Output of a DFT surrogate for possibly hypothetical materials

With ML-r2SCAN+rVV10, we obtain for the (100) surface of KAt (Pm-3m) a filled surface-state level above Ev of 0.280 eV.